RbKPdWO5 (#11) by ML-DFT (r2SCAN) -> elastic modulus 32.4 GPa
Pr17Dy6LuO36 (#1) by ML-DFT (r2SCAN) -> elastic modulus 137 GPa
ScVPb4Au2 (#59) by ML-DFT (r2SCAN) -> elastic modulus 61 GPa
InZr4N5 (#87) by ML-DFT (r2SCAN) -> elastic modulus 319 GPa
SnIrO4 (#65) by ML-DFT (r2SCAN) -> elastic modulus 249 GPa
SnFeAlSc3O8 (#1) by ML-r²SCAN+U -> elastic modulus 148 GPa
Co6Mn6H5 (P-3m1) by ML-DFT (r2SCAN) -> elastic modulus 222 GPa
ErMn10O17 (#115) by ML-r²SCAN+U -> elastic modulus 166 GPa
Cr6LaNb (#200) by ML-DFT (r2SCAN) -> elastic modulus 112 GPa
FeCr2Ge3 (#65) by ML-DFT (r2SCAN) -> elastic modulus 176 GPa
Nb2CBi2 (#164) by ML-r²SCAN+rVV10 -> elastic modulus 64 GPa
SmSc4ZnGe2Pd5 (#10) by ML-DFT (r2SCAN) -> elastic modulus 106 GPa
Hf6IN2 (#63) by ML-DFT (r2SCAN) -> elastic modulus 176 GPa
NiCd (#191) by ML-DFT (r2SCAN) -> elastic modulus 125 GPa
Ca2Ag3In5 (#36) by ML-DFT (r2SCAN) -> elastic modulus 56 GPa
MgZnSSe (#194) by ML-r²SCAN+rVV10 -> elastic modulus 84 GPa